monolayer WSi₂N₄/Au(110) by ML-r2SCAN+rVV10 -> unrelaxed interfacial cleavage energy 0.51 J m⁻²
Ga₀.₃₁₂₅Al₀.₆₈₇₅N/Al₀.₈₇₅In₀.₁₂₅N heterostructure grown on GaN(101̄0) by ML-HSE06 + spin-orbit coupling (remark: this method failed a lab check) -> barrier height for electrons going from the first layer to the second layer -0.20 eV
AlP/MgS0.4375Se0.0625Te0.5 on AlSb(110) by ML-HSE06 + spin-orbit coupling (remark: this method failed a lab check) -> barrier height for electrons going from the first layer to the second layer 0.98 eV
melt-quenched amorphous AlTaON (20.2 at.% Al, 15.2 at.% Ta, 56.8 at.% O and 7.7 at.% N) by ML-r²SCAN (remark: a learned potential made the glass) -> formation energy -2.76 eV/atom